ML estimates for known or invented materials (not simulated directly):

formula	space group	case	method	remark	result
hafnium titanium barium oxide glass (Ti/(Hf+Ti+Ba) = 0.26, Ba/(Hf+Ti+Ba) = 0.07)	-	-	ML-r2SCAN+rVV10	a learned potential made the glass	density 7.76 g/cm³
amorphous SiO<sub>2</sub>/HfO<sub>2</sub> with a mixed-oxide dipole layer (75% V, 25% Lu)	-	-	ML-r²SCAN	a learned potential made the glass; this method failed a lab check; the HfO2 is largely crystalline	ΔV<sub>th</sub> -0.147 V
Ne<sub>2</sub>SrV<sub>2</sub>S<sub>2</sub>F<sub>24</sub>	P-4m2	-	ML-HSE06	-	predicted band gap 4.68 eV
amorphous Bi63Zr22Ti15 oxide	-	-	ML-r2SCAN with HSE06's shift	a learned potential made the glass; this method failed a lab check	predicted optical band gap (Tauc) 3.43 eV
Nb solute in Al at 900 K	-	-	ML-r²SCAN	-	grain boundary segregation free energy -0.36 eV
La<sub>5</sub>NiGa<sub>2</sub>	Pbam	(041) facet	ML-r²SCAN	-	DFT-r2SCAN adsorption energy of atomic sulfur -3.71 eV
PdMn<sub>2</sub>TiP<sub>4</sub>	P2/m	-	ML-r²SCAN	-	Drude plasma energy ħΩ_p 3.38 eV
Cs<sub>3</sub>Sc<sub>2</sub>(NH<sub>2</sub>)<sub>9</sub>	P-1	(001) facet, from the bulk band edges	ML-r²SCAN	-	ionization energy 3.91 eV
Pt3Ga on GaN(000-1)	-	-	ML-r²SCAN	-	γ<sub>int</sub> 0.84 J/m^2
Ac2Zn2Bi2Se9	R3m	-	ML-r2SCAN+U	-	rigidity modulus 15.4 GPa
GaN(000-1) covered by ScSn<sub>2</sub>	-	-	ML-r2SCAN with HSE06 band edges	this method failed a lab check	Schottky barrier to the conduction band 0.44 eV
La<sub>6</sub>PN<sub>4</sub>	Cmcm	(131) facet	an ML model of the study of adsorption in HSE06 (starting from r2SCAN's structures)	-	energy of fluorine adsorption with the Heyd–Scuseria–Ernzerhof (HSE06) functional -3.26 eV
Bi<sub>2</sub>InCrO<sub>6</sub>	P6<sub>3</sub>/mmc	-	ML-r2SCAN+U	-	bulk modulus K 151 GPa
S-As-Te glass (19 at.% As and 16 at.% Te, balance S)	-	-	ML-r2SCAN+rVV10	a learned potential made the glass	elastic modulus 14.0 GPa
PdO10N2H10I2	P-1	-	ML-HSE06	-	predicted band gap 4.04 eV
C<sub>7</sub>H<sub>6</sub>N<sub>2</sub>O<sub>8</sub>	C2	-	ML-r²SCAN	-	static relative permittivity 4.64
Ce(001)/calcite-type CaCO<sub>3</sub>(10−14) interface	-	-	ML-r2SCAN+rVV10 with HSE06 band edges	-	Schottky barrier to the conduction band 2.03 eV
tantalum titanium silicon oxide glass (Ti/(Ta+Ti+Si) = 0.39, Si/(Ta+Ti+Si) = 0.12)	-	-	ML-r2SCAN+rVV10	a learned potential made the glass	formation energy -3.10 eV atom⁻¹
NaZnGaTe<sub>3</sub>	Cm	(010) facet	ML-RPBE	-	RPBE adsorption energy of H 1.03 eV
MgZnCoAlS<sub>5</sub>	P3m1	-	ML-HSE06	-	predicted band gap 1.66 eV
TiIr<sub>3</sub>(110) on ZnSnP<sub>2</sub>(110)	-	-	ML-r2SCAN+rVV10 with HSE06 band edges	this method failed a lab check	Schottky barrier to the conduction band 0.91 eV
c-BN(110)/BaF<sub>2</sub>(111) junction	-	-	ML-r2SCAN+rVV10 with HSE06 band edges	-	valence band offset of BN with respect to BaF<sub>2</sub> 3.37 eV
WC(10-10) covered by c-BN(110), fit 3	-	-	ML-r2SCAN+rVV10	this method failed a lab check	work of separation 2.09 J/m^2
KMg2PTe	C2/m	P on Te's site	ML-DD-RSH-CAM	further charges may be stable	(−1/0) charge transition level above the VBM 0.91 eV